Estimates, from a fitted model

# ML-estimated dielectric constant; ML-estimated melting point [kelvins]; ML-estimated thermal conductivity [W/(m K)]; ML-estimated Young's modulus [gigapascals]
BiSbSeS2, 97 917 0.74 46
Ba2TiSi2S8, 14.8 1333 0.86 46
Zn1.92Cu0.08SiO4, 6.6 1734 5.6 110
SrTi0.31Hf0.69O3, 49.1 2615 3.70 250
rubidium tetrachloroplatinate, 4.90 777 0.91 18
silver gold iodide AgAu3I10, 9.3 552 0.437 19
zirconium gallium selenide Zr0.9Ga0.1Se2, 31.7 1548 2.90 54
AgSN, 8.6 564 0.98 29
GdIO, 11.9 1767 2.73 57
Sm2MoTe3O12 [Pnma], 21.4 1269 1.16 90
lead tin oxide Pb1.6Sn1.4O4, 42.0 1458 3.19 140
CaZrB2O6, 11.7 1869 7.9 160
Sr2LaNbO6, 32.7 2433 1.70 150
H2Mn2S, 13.9 1127 5.6 100
holmium titanium niobium oxide HoTiNbO6, 25.6 2006 2.14 180
nickel oxide Ni3O4, 9.2 1615 10.2 190